# A fitted model's guesses for known or invented materials (not simulated directly)

Sr21Mn8In7C12 (Fm-3m)
functional: ML-r²SCAN
cohesive energy with SOC: 3.80 eV per atom